Learned estimates of DFT results for materials that may not exist (not first-principles results)

1. Ba3VSnH5Rh [F-43m]: ML-r2SCAN average ħω_LO 30.2 meV
2. RbBa3SbO6 [P2]: ML-r2SCAN average ħω_LO 47.3 meV